Machine-learning estimates, not calculations

Within surrogate r2SCAN+rVV10, tetragonal BiOBr (001)/PbFCl-type NdOCl (001) is found to have a work of separation of 0.5 J m-2.

Within surrogate r2SCAN+rVV10, Pm-3n Nb3Te(110) on R-3m KBiS2(10-14) (remark: this method failed a lab check: work of separation) is found to have a work of separation of 2.7 J m-2.